| formula | space group | system | theory | remark | result |
|---|---|---|---|---|---|
| FK2O17Pr5Se3 | No. 2 | C_{O} defect | ML-DFT-HSE06 | further charges may be stable; 4f levels left out | (0/-) acceptor level above the valence band 4.09 eV |
| Ge6La6NiRh2 | No. 136 | - | ML-DFT-r2SCAN | - | bulk modulus B 77 GPa |
| aluminum tungsten sulfide Al6WS12 | No. 2 | - | ML-DFT-HSE06 | - | estimated band-gap energy 0.93 eV |
| lanthanum cobalt germanide LaCoGe2 | No. 141 | - | ML-DFT-r2SCAN | - | estimated band-gap energy 0.00 eV |